Surrogate-model predictions for materials that may not exist (not calculations):

Compound; Symmetry; Functional; Hole effective mass along the c axis [m₀]
Na2CaZnAs2; Pmc21; ML-r²SCAN; 1.0